# Machine-learning estimates for known or invented materials (not simulated directly)

Calculations on amorphous Sr94Si6 oxide with ML-r²SCAN+rVV10 (remark: a learned potential made the glass) yield a Young's modulus of 52.4 GPa.
Calculations on KRbTi2Cu2Te6 [P21/m] with ML-DFT-r2SCAN yield a predicted band gap of 0.00 eV.
Calculations on the (100) surface of LaScZnPt [P2/m] with ML-DFT-r2SCAN yield an electron work function of 3.26 eV.
With ML-r²SCAN+rVV10, we obtain for amorphous Si36Ga43Se21 (remark: a learned potential made the glass) a formation energy E_f of -0.11 eV/atom.
Calculations on BaSiN2(010) with a Cu2GeTe3(101) overlayer with ML-r²SCAN+rVV10 (remark: this method failed a lab check) yield a work of separation W_sep of 0.60 J/m².
With ML-DFT-r2SCAN, we obtain for Co46B25Cu16P13 glass (remark: a learned potential made the glass) a mass per unit volume of 7.54 g/cm³.
Calculations on AcZnPuO6 [P312] with ML-DFT-HSE06 yield a predicted band gap of 3.05 eV.
Calculations on amorphous Ge17Si9Te64Se10 with ML-DFT-HSE06 (remark: a learned potential made the glass) yield a predicted energy gap excluding band tails of 1.43 eV.
With ML-r²SCAN with HSE06's shift, we obtain for amorphous 71.9ZnO–18.8SiO2–4.2B2O3–5.2GeO2 (mol%) (remark: a learned potential made the glass; this method failed a lab check) a predicted Tauc-plot optical bandgap of 3.28 eV.
With ML-r²SCAN with HSE06's shift, we obtain for amorphous 25.8Bi2O3–47.8ZrO2–26.4TiO2 (mol%) (remark: a learned potential made the glass; this method failed a lab check) a predicted Tauc-plot optical bandgap of 3.70 eV.
With ML-DD-r²SCANH with spin-orbit coupling, we obtain for Y2TiO5 [Pnma] a predicted band gap of 6.26 eV.
With ML-DFT-r2SCAN, we obtain for CoPd7Cu4 [P-1] a predicted band gap of 0.00 eV.
Calculations on a beryllium vacancy defect in BeHgTe2 [I-42d] with ML-r²SCAN+rVV10 with HSE06 band edges (remark: further charges may be stable) yield a (0/-) acceptor level above the valence band of 0.22 eV.
Calculations on MnCr2Se2S2 [F-43m] with ML-r²SCAN+rVV10, quasi-harmonic to first order yield an average linear CTE at room temperature (r2SCAN) of 6.9 ppm/K.
Calculations on YPt3(111) with a TaNi3(010) overlayer with ML-r²SCAN+rVV10 (remark: this method failed a lab check) yield a work of separation W_sep of 4.29 J/m².
Calculations on C6H12O12·2H2O [P-1] with ML-r²SCAN+rVV10 yield a formation energy of -0.95 eV/atom.